Estimated by a model fitted to DFT

| crystal | space group | case | theory | remark | result |
|---|---|---|---|---|---|
| α-Al2O3 | - | Mo occupying one Al site directly beside Zr occupying one Al site | ML-predicted HSE06 | - | energy lowering upon pairing, Mo_Al(-2) + Zr_Al(-1) → Mo_Al–Zr_Al(-3) 1.32 eV |
| monoclinic Ga2O3 | - | C on Ga's site next to Ca on Ga's site | surrogate HSE06 | shallow levels aren't counted | distance of the +1/0 level below the conduction band 3.21 eV |
| 4H-SiC | - | one O atom in an interstitial position immediately neighbouring the Ag_Si substitutional defect | ML-predicted HSE06 | shallow levels aren't counted | charge transition level (0/-1) below the conduction band minimum 2.15 eV |
| diamond cubic Si | Fd-3m | interstitial N next to interstitial vanadium (V, which isn't a vacancy) | estimated HSE06 | - | complex binding energy (positive means attraction) for N_{i}[−1] + vanadium_{i}[+1] → (N_{i}-vanadium_{i})[0] 2.29 eV |